Estimates, from a fitted model

Table. ML-estimated melting temperature [K].
IrPt7 | 1900
Tl2Ge(AsS3)2 | 710
Fe2Al2Ni | 1500
K3SmBr6 | 940
NaPrS2 | 1800
ZrSb | 2000
Hf0.81Te1.7S0.3 | 1600
Rb3TbI6 | 930
Br3I | 340
ErTeCl | 1500
Sr(GaSi)2 (P-3m1) | 1200
Na4Li2SiSe5 | 990
Tb2NCl3 | 1300
AsPtRh2 | 1500
AlTlTe2 (I4/mcm) | 1100